These calculated values have been blurred a little, so none is exact

monoclinic HfO2 [P21/c], Sn_Hf-Cu_i complex
functional: approximate HSE06
binding energy (positive if they attract) (Sn_Hf(0) + Cu_i(+1) → Sn_Hf–Cu_i(+1)): 0.36 eV

α-Al2O3, 1NN complex of an extra O atom between lattice sites with interstitial O
functional: approximate HSE06
binding energy (positive if they attract) (O_i(0) + O_i(+1) → O_i–O_i(+1)): 0.78 eV

monoclinic ZrO2, nearest-neighbor pair of a Si atom occupying a Zr site and La substituting for Zr
functional: approximate HSE06
remark: some electrons of Si_Zr(-2) may be the host's own
binding energy (positive if they attract) (Fermi level at the conduction band's bottom): 0.08 eV

YF3 [Pnma], Na migration by the interstitial mechanism, orthorhombic, charge +1
functional: approximate r2SCAN
kinetic barrier to long-range diffusion (along [0 1 0]): 0.91 eV

wurtzite AlN, Ti substituting for Al as a nearest neighbour of the O-on-N substitution
functional: approximate HSE06
remark: at or just beyond a band edge in HSE06
ε(-1/-2) referenced to the valence band edge: 5.63 eV

β-Ga2O3, vacancy on the Ga site paired with an extra, interstitial H atom
functional: approximate HSE06
remark: the host may rearrange around v_Ga–H_i(+1); v_Ga–H_i can rearrange into a lower defect; v_Ga can rearrange into a lower defect
binding energy of the pair in charge state +1: 2.17 eV

3C-SiC, one B atom in place of a host C atom paired with B substituting for Si at nearest-neighbour distance
functional: approximate HSE06
transition level above valence band (+1/0): -0.05 eV

GaAs [F-43m], H_i, q = +1, zinc-blende
functional: approximate r2SCAN
migration energy (in all three dimensions): 1.25 eV